## melt-quenched amorphous 66.7SiO2–28.2La2O3–5.1TiO2 (mol%)
ML-r2SCAN meta-GGA results
remark: a learned potential made the glass
formation energy: -3.33 eV/atom